* MgSiP2 (space group P-4m2), H at an interstitial site: an ML model of the study of a defect (r2SCAN+rVV10, against HSE06's band edges) (remark: further charges may be stable) mid-gap defect formation energy in the most favourable chemical-potential limit 1.08 eV
* SnNiHf (space group F-43m), Ga replacing Sn, in the growth that favours it most: ML-r2SCAN with HSE06 band edges (remark: further charges may be stable) midgap formation energy 0.38 eV
* AlZn2CuSe4 (space group I-42m), F replacing Se, in the growth that favours it most: ML-r2SCAN with HSE06 band edges (remark: further charges may be stable) midgap formation energy 2.24 eV
* CuLiRb2SeS (space group Pmm2), Gd replacing Li: an ML model of the study of a defect (r2SCAN+rVV10, against HSE06's band edges) (remark: further charges may be stable) mid-gap defect formation energy in the most favourable chemical-potential limit 3.06 eV
* Ga2CaGeN4 (space group I-42m), Ga vacancy, in the growth that favours it most: ML-r2SCAN with HSE06 band edges (remark: further charges may be stable) midgap formation energy 6.01 eV
* clinosafflorite (CoAs2), S replacing As, in the growth that favours it most: ML-r2SCAN with HSE06 band edges (remark: further charges may be stable) midgap formation energy 0.22 eV
* Cd2BaSb2 (space group Pnma), antisite Ba on the Cd sublattice, in the growth that favours it most: ML-r2SCAN with HSE06 band edges (remark: further charges may be stable) midgap formation energy 1.62 eV
* MnNa2Se2S (space group P3), Na vacancy, in the growth that favours it most: ML-r2SCAN with HSE06 band edges (remark: further charges may be stable) midgap formation energy 0.70 eV
* MgCa2O3 (space group P-3m1), vanadium replacing Mg: an ML model of the study of a defect (r2SCAN, against HSE06's band edges, with one trapped carrier's self-interaction removed) (remark: further charges may be stable) mid-gap defect formation energy in the most favourable chemical-potential limit 0.03 eV
* Sb2Te3 (space group R-3m), Sn replacing Sb, in the growth that favours it most: ML-r2SCAN+rVV10 with HSE06 band edges (remark: further charges may be stable) midgap formation energy -0.23 eV
* BiAsTe3 (space group P21/m), vanadium replacing As: an ML model of the study of a defect (r2SCAN+rVV10, against HSE06's band edges) (remark: further charges may be stable) mid-gap defect formation energy in the most favourable chemical-potential limit 0.38 eV
* Hf3GeO8 (space group P-43m), Al replacing Hf, in the growth that favours it most: ML-r2SCAN with HSE06 band edges (remark: further charges may be stable) midgap formation energy 1.03 eV
* FeBiBa2Se5 (space group Pnma), Fe vacancy, in the growth that favours it most: ML-r2SCAN with HSE06 band edges (remark: further charges may be stable) midgap formation energy 1.08 eV
* CdSnP2 (space group I-42d), Li on Cd's site: an ML model of the study of a defect (r2SCAN, against HSE06's band edges) (remark: further charges may be stable) mid-gap defect formation energy in the most favourable chemical-potential limit 0.59 eV
* PSe (space group Pbcn), O replacing Se, in the growth that favours it most: ML-r2SCAN+rVV10 with HSE06 band edges (remark: further charges may be stable) midgap formation energy 0.74 eV
* VON (space group C2/m), Co replacing vanadium, in the growth that favours it most: ML-r2SCAN with HSE06 band edges (remark: further charges may be stable) midgap formation energy 3.80 eV